| Crystal | Functional | Remark | Static dielectric constant |
|---|---|---|---|
| amorphous Se56Zn19Nb16Te9 oxide | ML-r²SCAN | a learned potential made the glass | 13 |
| amorphous Al43Fe23Sc19Si15 oxide | ML-r²SCAN | a learned potential made the glass | 11 |
| amorphous 78SiO$_{2}$–9ZrO$_{2}$–7GeO$_{2}$–6TiO$_{2}$ (mol%) | ML-r²SCAN | a learned potential made the glass | 4.9 |
| a-As$_{40}$Ga$_{31}$Te$_{18}$Se$_{11}$ | ML-r²SCAN | a learned potential made the glass | 16 |
| amorphous 81SnO$_{2}$–19Al$_{2}$O$_{3}$ (mol%) | ML-r²SCAN | a learned potential made the glass | 13 |
| a-Ge$_{25}$Se$_{71}$Te$_{4}$ | ML-r²SCAN | a learned potential made the glass | 8 |
| a-Ba$_{0.32}$B$_{0.3}$Mg$_{0.29}$Ca$_{0.09}$O$_{0.753}$N$_{0.265}$ | ML-r²SCAN | a learned potential made the glass | 12 |
| amorphous Ti73Zr16Nb11 oxide | ML-r²SCAN | a learned potential made the glass | 30 |
| amorphous 53SiO$_{2}$–36TeO$_{2}$–11BaO (mol%) | ML-r²SCAN | a learned potential made the glass | 10 |
| a-Al$_{0.96}$La$_{0.04}$O$_{0.614}$N$_{0.59}$ | ML-r²SCAN | a learned potential made the glass | 10 |
| amorphous Si58Ba28Ta14 oxide | ML-r²SCAN | a learned potential made the glass | 9 |
| a-Al$_{0.6}$Si$_{0.4}$O$_{1.258}$N$_{0.295}$ | ML-r²SCAN | a learned potential made the glass | 7.4 |
| a-Ge$_{43}$Se$_{31}$Te$_{26}$ | ML-r²SCAN | a learned potential made the glass | 22 |
| a-Hf$_{0.62}$Mg$_{0.17}$Zr$_{0.15}$Si$_{0.06}$O$_{0.732}$N$_{0.732}$ | ML-r²SCAN | a learned potential made the glass | 23 |
| amorphous Zn74Sn18In8 oxide | ML-r²SCAN | a learned potential made the glass | 14 |
| amorphous Si96Ba4 oxynitride with 71% N | ML-r²SCAN | a learned potential made the glass | 8 |
| amorphous 80.2SiO$_{2}$–19.8Ta$_{2}$O$_{5}$ (mol%) | ML-r²SCAN | a learned potential made the glass | 6.8 |
| a-Si$_{0.74}$Al$_{0.15}$Zr$_{0.07}$B$_{0.04}$O$_{1.482}$N$_{0.282}$ | ML-r²SCAN | a learned potential made the glass | 5.6 |
| a-Ge$_{16}$Se$_{72}$Te$_{12}$ | ML-r²SCAN | a learned potential made the glass | 10 |
| amorphous In67Hf33 oxide | ML-r²SCAN | a learned potential made the glass | 17 |
| amorphous 65.3Ta$_{2}$O$_{5}$–34.7ZrO$_{2}$ (mol%) | ML-r²SCAN | a learned potential made the glass | 20 |
| a-Ga$_{28}$S$_{72}$ | ML-r²SCAN | a learned potential made the glass | 8 |
| a-As$_{29}$Sb$_{11}$Ba$_{23}$S$_{37}$ | ML-r²SCAN | a learned potential made the glass | 17 |
| amorphous 61.5SiO$_{2}$–26.8MgO–11.7P$_{2}$O$_{5}$ (mol%) | ML-r²SCAN | a learned potential made the glass | 5.0 |